These calculated values have been blurred a little, so none is exact.

Within the approximate HSE06 + spin-orbit coupling approximation, the CBO (MgS relative to ZnS$_{0.625}$Te$_{0.375}$) for the ZnS$_{1-x}$Te$_x$ (x = 0.375)/MgS heterojunction on ZnSe(001) takes the value 0.50 eV.
For a pair made of C incorporated on the O sublattice and Ge incorporated on the Al sublattice in alpha-Al$_2$O$_3$ (remark: C_O–Ge_Al(+3) has rearranged away from the named sites), approximate DFT (r2SCAN) gives the pairing energy (> 0 is attractive) for C$_{\mathrm{O}}^{••}$ + Ge$_{\mathrm{Al}}^{•}$ ⇌ (C$_{\mathrm{O}}$–Ge$_{\mathrm{Al}}$)$^{•••}$ as about -0.2 eV.
Modelling Mo-vacancy-assisted migration of Mo-site Au in bcc Mo (Im$\bar{3}$m) with approximate DFT (r2SCAN), one finds that the E$_b$(sol–vac) (attraction positive) is about 0.76 eV.
Our approximate hybrid DFT (HSE06) estimate of the (0/-) charge transition level below the CBM for Cl on O's site next to Nb on Zr's site in monoclinic ZrO2 (P21/c) is about 0.08 eV.
System: As on Si's site next to As on Si's site in diamond cubic Si (Fd-3m); functional: approximate hybrid DFT (HSE06); pairing energy (> 0 is attractive) for Fermi level at the valence band maximum: about -0.6 eV.
At the approximate r2SCAN+rVV10 with HSE06 band edges level, the CBO (C relative to AgYTe$_2$) for a cubic C(100)/tetragonal AgYTe$_2$(001) heterostructure is 2.9 eV.
The value we adopt for the approximate hybrid DFT (HSE06) energy of segregation from the germanium interior to the interface of Li as an interstitial at the interface of Ge on Si(111) (1.95×10¹⁴ per cm²) is -0.13 eV.
The approximate hybrid DFT (HSE06) value of the metastable (2-/3-) charge transition level below the CBM for a pair made of C incorporated on the O sublattice and the O vacancy in HfZrO$_4$ (Pc, alloy with ordered site occupancy) is 0.3 eV.
We consider a BiOCl/GeSe heterobilayer (remark: this method failed a lab check: barrier for holes), for which the approximate r2SCAN+rVV10 with HSE06 band edges VBO (GeSe relative to BiOCl) is 3.4 eV.
Within approximate DFT (r2SCAN), the lowest energy found at a separation of 4.24 Å relative to the nearest-neighbor pair (charge state -3) for C on O's site next to La on Hf's site in HfZrO4 (Pc, an ordered alloy) comes to -0.35 eV.
Going by approximate r2SCAN+rVV10 with HSE06 band edges, the CBO (WSTe relative to HfNBr) for a WSTe/HfNBr heterobilayer should be 1.4 eV.
Applied to the Cu(N) alloy at 500 K, approximate DFT (r2SCAN) gives the minimum segregation energy as -0.8 eV.
The approximate hybrid DFT (HSE06) result for the pairing energy (> 0 is attractive) for Ta$_{\mathrm{Hf}}^{•}$ + Y$_{\mathrm{Hf}}$′ ⇌ (Ta$_{\mathrm{Hf}}$–Y$_{\mathrm{Hf}}$)$^{×}$ of a pair made of Ta incorporated on the Hf sublattice and Y incorporated on the Hf sublattice in m-HfO$_2$ is about 0.39 eV.
